melt-quenched amorphous Si0.59Mg0.41OxNy (N/(N+O) = 0.4)
functional: ML-r²SCAN
remark: a learned potential made the glass
DC dielectric constant: 8.5

amorphous Fe55Sc26Si19 oxynitride with 31% N
functional: ML-r²SCAN
remark: a learned potential made the glass
DC dielectric constant: 15.5

melt-quenched amorphous As16Ba16Sb22Te46
functional: ML-r²SCAN
remark: a learned potential made the glass
DC dielectric constant: 29.9

melt-quenched amorphous Sn0.44Si0.33In0.23O1.885
functional: ML-r²SCAN
remark: a learned potential made the glass
DC dielectric constant: 10.9

melt-quenched amorphous Al19Sb14Se41Si26
functional: ML-r²SCAN
remark: a learned potential made the glass
DC dielectric constant: 11.7

amorphous Sn91Sb9 oxide
functional: ML-r²SCAN
remark: a learned potential made the glass
DC dielectric constant: 14.7

melt-quenched amorphous P0.82Y0.18OxNy (N/(N+O) = 0.3)
functional: ML-r²SCAN
remark: a learned potential made the glass
DC dielectric constant: 7.29

amorphous Hf80Zr20 oxynitride with 30% N
functional: ML-r²SCAN
remark: a learned potential made the glass
DC dielectric constant: 24.1